Values estimated by a neural network for real and hypothetical materials (not simulated directly)

With ML-r2SCAN and r2SCAN+rVV10, we obtain for Mg$_{3}$MnTeSe$_{3}$ (No. 164) an ε$_{∞}$ of 6.8.
With ML-hybrid DFT (HSE06), we obtain for CaFe$_{19}$P$_{2}$O$_{32}$ (No. 147) an ε$_{∞}$ of 5.6.
With ML-hybrid DFT (HSE06), we obtain for BaF$_{2}$ (No. 61) an ε$_{∞}$ of 2.3.
Calculations on Cu$_{2}$SnGeN$_{4}$ (No. 7) with ML-DFT (r2SCAN) yield an optical dielectric constant calculated with r2SCAN of 10.
Calculations on Bi$_{2}$SnO$_{6}$ (No. 163) with ML-DFT (r2SCAN) yield an ε$_{∞}$ of 6.4.
With ML-DFT (r2SCAN), we obtain for Ho$_{3}$CuSiS$_{7}$ (No. 173) an optical dielectric constant calculated with r2SCAN of 6.9.
Calculations on NaLiThS$_{3}$ (No. 11) with ML-hybrid DFT (HSE06) yield an ε$_{∞}$ of 4.5.
With ML-DFT (r2SCAN), we obtain for FrPdIO$_{6}$ (No. 149) an ε$_{∞}$ of 4.2.
Calculations on Lu$_{2}$Ti$_{4}$O$_{11}$ (No. 4) with ML-HSE06, on the structure from HSEsol yield a high-frequency dielectric constant (HSE06) of 4.9.
Calculations on Li$_{5}$TlZn$_{3}$P$_{2}$S$_{3}$ (No. 2) with ML-HSE06, on the structure from r2SCAN yield a high-frequency dielectric constant (HSE06) of 6.4.
Calculations on PbTa$_{2}$O$_{6}$ (No. 47) with ML-DFT (r2SCAN) yield an optical dielectric constant calculated with r2SCAN of 5.5.
With ML-HSE06, on the structure from r2SCAN+U+rVV10, we obtain for Ge2MoO6 (C2/c) an ε$_{∞}$ of 3.8.
With ML-DFT (r2SCAN), we obtain for αII-VO(PO$_{4}$) an ε$_{∞}$ of 4.3.
Calculations on LaMo$_{2}$F$_{11}$ (No. 72) with ML-hybrid DFT (HSE06) yield an ε$_{∞}$ of 2.4.
With ML-r2SCAN+U and HSE06, we obtain for CrSnO$_{4}$ (No. 12) an ε$_{∞}$ of 5.8.
With ML-DFT (r2SCAN), we obtain for Na2Li4Ca2MgO6 (P21/c) an ε$_{∞}$ of 3.0.